Surrogate-model predictions for possibly hypothetical materials (not first-principles results)

Q: What does ML-r2SCAN with HSE06 band edges give for a vacancy on the oxygen sublattice in SeCr$_4$O$_7$ (space group #31) (in the growth that favours it most) (remark: further charges may be stable)?
A: The defect formation enthalpy with the Fermi energy at midgap is 1.92 eV.

Q: What does ML-r2SCAN with HSE06 band edges give for interstitial tin in MgSnO$_3$ (space group #62) (in the growth that favours it most) (remark: further charges may be stable)?
A: The defect formation enthalpy with the Fermi energy at midgap is 2.82 eV.

Task: estimate the ML-r2SCAN+rVV10 with HSE06 band edges result for S vacancy in W3MoS8 (space group P-6m2) (in the growth that favours it most) (remark: further charges may be stable).
Answer: defect formation enthalpy with the Fermi energy at midgap 1.80 eV

Q: What does ML-r2SCAN with HSE06 band edges give for Hf on Y's site in Y2(TeO3)3 (space group Pnma) (in the growth that favours it most) (remark: further charges may be stable)?
A: The defect formation enthalpy with the Fermi energy at midgap is 0.80 eV.

Q: What does an ML model of the study of a defect (r2SCAN, against HSE06's band edges) give for interstitial H in MgZn3O4 (space group Cm) (remark: further charges may be stable)?
A: The mid-gap defect formation energy in the most favourable chemical-potential limit is 0.64 eV.

Task: estimate the ML-r2SCAN with HSE06 band edges result for oxygen on the fluorine site in ZnAu$_2$F$_8$ (space group #14) (in the growth that favours it most) (remark: further charges may be stable).
Answer: defect formation enthalpy with the Fermi energy at midgap 2.04 eV

Task: estimate the ML-r2SCAN with HSE06 band edges result for a vacancy on the fluorine sublattice in BaSiF$_6$ (space group #166) (in the growth that favours it most) (remark: further charges may be stable).
Answer: defect formation enthalpy with the Fermi energy at midgap 0.53 eV

Task: estimate the ML-r2SCAN with HSE06 band edges result for dysprosium on the strontium site in SrAlO(BO$_3$) (space group #37) (in the growth that favours it most) (remark: further charges may be stable).
Answer: defect formation enthalpy with the Fermi energy at midgap -0.24 eV

Q: What does ML-r2SCAN with HSE06 band edges give for fluorine on the sulfur site in Cu$_2$ZnSiS$_4$ (space group #121) (in the growth that favours it most) (remark: further charges may be stable)?
A: The defect formation enthalpy with the Fermi energy at midgap is 1.90 eV.

Task: estimate the ML-r2SCAN+rVV10 with HSE06 band edges result for phosphorus on the sulfur site in AgIn$_2$AsS$_2$ (space group #119) (in the growth that favours it most) (remark: further charges may be stable).
Answer: defect formation enthalpy with the Fermi energy at midgap 1.08 eV

Task: estimate the ML-r2SCAN+rVV10 with HSE06 band edges result for a vacancy on the silicon sublattice in Pt$_2$SiS$_6$ (space group #5) (in the growth that favours it most) (remark: further charges may be stable).
Answer: defect formation enthalpy with the Fermi energy at midgap 2.36 eV

Q: What does ML-r2SCAN with HSE06 band edges give for interstitial lithium in LiIn$_5$S$_8$ (space group #216) (in the growth that favours it most) (remark: further charges may be stable)?
A: The defect formation enthalpy with the Fermi energy at midgap is -0.62 eV.

Q: What does ML-r2SCAN+rVV10 with HSE06 band edges give for a vacancy on the indium sublattice in In$_2$Se$_2$Te (space group #109) (in the growth that favours it most) (remark: further charges may be stable)?
A: The defect formation enthalpy with the Fermi energy at midgap is 1.53 eV.

Q: What does ML-r2SCAN with HSE06 band edges give for F vacancy in SrPdF4 (space group Fddd) (in the growth that favours it most) (remark: further charges may be stable)?
A: The defect formation enthalpy with the Fermi energy at midgap is 1.74 eV.

Task: estimate the ML-r2SCAN with HSE06 band edges result for calcium on the bismuth site in BiB$_2$O$_4$F (space group #145) (in the growth that favours it most) (remark: further charges may be stable).
Answer: defect formation enthalpy with the Fermi energy at midgap -0.01 eV

Task: estimate the ML-r2SCAN with HSE06 band edges result for a vacancy on the yttrium sublattice in Y$_6$Ge$_3$S$_{14}$ (space group #143) (in the growth that favours it most) (remark: further charges may be stable).
Answer: defect formation enthalpy with the Fermi energy at midgap 0.87 eV